Surrogate-model predictions

HfO2 in Pca21, nearest-neighbour pair of C on the Hf sublattice and interstitial Ni
functional: ML-HSE06
remark: shallow levels aren't counted
transition level above valence band (-4/-5): 5.57 eV